Machine-learning estimates for real and hypothetical materials (not calculations)

monolayer HfS2 on Cu(111); ML-r2SCAN+rVV10 with HSE06 band edges (remark: this method failed a lab check); n-type Schottky barrier: 0.25 eV
ML WS2 contacted by Nb(110); ML-r2SCAN+rVV10 with HSE06 band edges (remark: this method failed a lab check); n-type Schottky barrier: 0.78 eV
ML Bi2Te3 contacted by Ir(100); ML-r2SCAN+rVV10 with HSE06 band edges (remark: this method failed a lab check); n-type Schottky barrier: -0.50 eV
ML PtTe2 contacted by AuAl2(111); ML-r2SCAN+rVV10 with HSE06 band edges (remark: this method failed a lab check); n-type Schottky barrier: 0.79 eV
ML TiS3 contacted by Ti3C2Cl2; ML-r2SCAN+rVV10 with HSE06 band edges (remark: this method failed a lab check); n-type Schottky barrier: 0.30 eV
ML GeSe contacted by Cd(10-10); ML-r2SCAN+rVV10 with HSE06 band edges (remark: this method failed a lab check); n-type Schottky barrier: 0.76 eV
ML MoS2 contacted by Ta2Se; ML-r2SCAN+rVV10 with HSE06 band edges (remark: this method failed a lab check); n-type Schottky barrier: 0.15 eV
ML PtTe2 contacted by Pd(111); ML-r2SCAN+rVV10 with HSE06 band edges (remark: this method failed a lab check); n-type Schottky barrier: 1.03 eV
ML PtTe2 contacted by Ru(0001); ML-r2SCAN+rVV10 with HSE06 band edges (remark: this method failed a lab check); n-type Schottky barrier: 1.03 eV
monolayer HfSe2 on Hf(0001); ML-r2SCAN+rVV10 with HSE06 band edges (remark: this method failed a lab check); n-type Schottky barrier: 0.22 eV
ML GaSe contacted by graphite; ML-r2SCAN+rVV10 with HSE06 band edges (remark: this method failed a lab check); n-type Schottky barrier: 1.20 eV
ML WSi2N4 contacted by TaN(100); ML-r2SCAN+rVV10 with HSE06 band edges (remark: this method failed a lab check); n-type Schottky barrier: 0.09 eV